Estimates, from a fitted model

Table. ML-estimated energy gap [electron volts].
O0.8Te0.2 = 2.91
Ga<sub>1.58</sub>Sb<sub>0.42</sub>Te<sub>0.3</sub> = 0.60
Cd<sub>0.024</sub>Pb<sub>0.376</sub>Ca<sub>0.3</sub>Sr<sub>0.3</sub>MoO<sub>4</sub> = 3.45
Mg<sub>0.98</sub>Fe<sub>0.02</sub>O = 5.48
K<sub>2</sub>SbI<sub>5</sub> = 1.90
K<sub>3</sub>La<sub>3</sub>Sn<sub>6</sub>As<sub>4</sub>S<sub>24</sub> = 2.17
K<sub>11</sub>Zn<sub>2</sub>Sb<sub>5</sub> = 1.26
Ba10Co3SeO16 = 2.09
AsS2.95Se0.05 = 2.34
V4GeO8 = 0.92
Cd6AsSe4ICl6 = 2.54
Ca<sub>3</sub>Hg<sub>6</sub>ClO<sub>7</sub> = 2.63
Ag2S0.94O0.06 (P21/c) = 1.16
Zn<sub>0.01</sub>Ga<sub>0.9</sub>P<sub>0.99</sub>Se<sub>0.1</sub> = 2.12
B<sub>0.96</sub>Ga<sub>0.04</sub>N = 5.66
Na<sub>0.9</sub>Li<sub>0.1</sub>B<sub>3</sub>P<sub>2</sub>S<sub>10</sub> = 3.36
LiLaSe2O6 = 5.11
MgGa<sub>6</sub>Te<sub>10</sub> = 1.33
Nd<sub>0.84</sub>Pb<sub>0.16</sub>GeO<sub>3</sub> = 3.83
LiMgSb<sub>0.4</sub>As<sub>0.6</sub> = 1.19
CoAsTe = 0.36
V<sub>0.01</sub>Ta<sub>0.99</sub>NO = 2.24
SmH<sub>3</sub> = 2.48
SrBaIn4O8 = 3.32